Surrogate-model predictions

hexagonal Os(10-11) covered by cubic K(100); estimated r²SCAN+rVV10; interfacial work of separation 1.36 J m⁻²
orthorhombic TiB(001) covered by cubic Fe3O4(100); estimated r²SCAN+rVV10; interfacial work of separation 3.96 J m⁻²
trigonal MgO2H2(0001) covered by monoclinic Pt3Si(110); estimated r²SCAN+rVV10 (remark: this method failed a lab check: work of separation); interfacial work of separation 0.5 J m⁻²
rhombohedral CrGeTe3(0001) covered by trigonal La2O3(0001); estimated r²SCAN+rVV10; interfacial work of separation 0.46 J m⁻²
tetragonal Sn(110) covered by hexagonal Os(10-11); estimated r²SCAN+rVV10; interfacial work of separation 3.37 J m⁻²
P21/c SrNb2O6(011) on R-3m LaCuO2(01-12); estimated r²SCAN+rVV10; interfacial work of separation 1.03 J m⁻²
hexagonal CuS(0001) covered by cubic DyH2(111); estimated r²SCAN+rVV10; interfacial work of separation 2.81 J m⁻²
cubic ZnS(110) covered by cubic Li2Se(111); estimated r²SCAN+rVV10; interfacial work of separation 0.46 J m⁻²
monoclinic Ca3WO6(001) covered by monoclinic Al2O3(100); estimated r²SCAN+rVV10; interfacial work of separation 1.48 J m⁻²
Fm-3m NaF(100) on Fm-3m RbH(100); estimated r²SCAN+rVV10; interfacial work of separation 0.25 J m⁻²
rhombohedral InSe(0001) covered by monoclinic Zn3Mo2O9(001); estimated r²SCAN+rVV10; interfacial work of separation 0.29 J m⁻²
cubic NaCl(100) covered by tetragonal Cu2HgGeS4(110); estimated r²SCAN+rVV10; interfacial work of separation 0.25 J m⁻²
Mo(110)/CoSi2(111) interface; estimated r²SCAN+rVV10 (remark: this method has passed no lab check, and failed one on pairs that react); interfacial work of separation 4.36 J m⁻²
orthorhombic RuAs2(101) covered by cubic Ni(100); estimated r²SCAN+rVV10 (remark: this method failed a lab check: work of separation); interfacial work of separation 3.25 J m⁻²
tetragonal Mo5Si3(101) covered by W(110) [Im-3m]; estimated r²SCAN+rVV10; interfacial work of separation 4.87 J m⁻²
orthorhombic BaTiO3(010) covered by trigonal Si3N4(10-10); estimated r²SCAN+rVV10; interfacial work of separation 2.24 J m⁻²